Machine-learning estimates, not calculations

Compound & System & Functional & Migration barrier [eV] \\
\hline
4H-SiC & vacancy-assisted diffusion of substitutional In on C sites, -2 charge state & ML-predicted r2SCAN & 4.85 \\